These calculated values have been blurred a little, so none is exact

With approximate HSE06, we obtain for the first-neighbour pair formed by substitutional P on the Si site and a single O vacancy in quartz (SiO2) in P3221 a ε(+1/0) referenced to the valence band edge of 5.75 eV. Calculations on a complex of Mg substituting for Hf and Sc substituting for Hf in monoclinic HfO2 in P21/c with approximate HSE06 (remark: the host may rearrange around Mg_Hf–Sc_Hf(+2); the host may rearrange around Mg_Hf–Sc_Hf(+1)) yield a thermodynamic charge transition level (+2/+1) from the valence band of 0.67 eV. Calculations on interstitial H with Si at a site normally held by Hf as its nearest neighbour in HfSiO4 in I41/amd with approximate HSE06 yield a +1/-1 thermodynamic level (from VBM) of 4.11 eV. With approximate HSE06, we obtain for the aluminum vacancy in 2H-AlN (remark: v_Al can rearrange into a lower defect) a -1/-2 level relative to the VBM of 2.36 eV. With approximate HSE06, we obtain for the nearest-neighbour pair of Hf occupying one Zr site and the Ge-on-Zr substitution in monoclinic ZrO2 in P21/c a ε(0/-2) referenced to the valence band edge of 3.99 eV. Calculations on Li in place of one Ga atom next to N substituting for O in beta-Ga2O3 with approximate HSE06 yield a -2/-3 level, VBM-referenced of 4.54 eV. Calculations on an extra, interstitial N atom in 4H-SiC with approximate HSE06 (remark: N_i can rearrange into a lower defect) yield a ε(+1/0) referenced to the valence band edge of 0.85 eV. Calculations on an extra Ga atom between lattice sites and the Ca-on-Ga substitution on neighbouring sites in wurtzite GaN with approximate HSE06 yield a transition level above valence band (+2/0) of 2.53 eV.